Estimates, from a fitted model

# ML-estimated elastic constant C12 [GPa]; ML-estimated volume per atom [Å³]
ZrTa15Al9Ir: 116 16.97
Pr0.99Ho0.01: 22.5 34.6
Cl$_{22}$Eu$_{12}$STe$_{3}$W: 21.1 27.0
Al$_{2}$Ge$_{3}$Mg$_{3}$O$_{12}$: 112 9.87
Ru$_{60}$Tl$_{3}$: 183 14.02
Rb5Zn2F9: 23.2 18.06
MnSi$_{2}$: 71 12.21
BiI$_{5}$Sr: 8.0 43.6
Zn0.74Mn0.09Fe0.09Mg0.08Al1.99O4: 171 9.61
Fe$_{6}$GaHoSi$_{5}$: 102 12.91
Cu$_{0.3}$Co$_{2.7}$O$_{4}$: 166 9.37
Ca$_{0.8}$Sr$_{0.2}$H$_{2}$: 17.6 12.70
DyTa: 62 23.8
Ga$_{6}$O$_{11}$Zr: 140 11.00
Ta$_{0.95}$Nb$_{0.05}$C$_{0.994}$: 133 10.99
SmZn$_{11}$: 42.1 15.99
Ba$_{3}$P$_{1.9}$V$_{0.1}$O$_{8}$: 48.5 15.81
Pt3C: 210 13.25
Yb$_{0.67}$Zr$_{0.33}$: 22.4 32.0
Dy$_{2}$Mg$_{5}$Si$_{4}$: 30.3 20.8
Al$_{0.6}$Ga$_{0.4}$PO$_{4}$: 14.8 13.07
Eu$_{2}$Ge$_{2}$O$_{7}$: 74 13.47
Zn2Sn: 41.9 20.9
Pr$_{1.84}$Bi$_{0.16}$Ru$_{2}$O$_{6.94}$: 130 12.58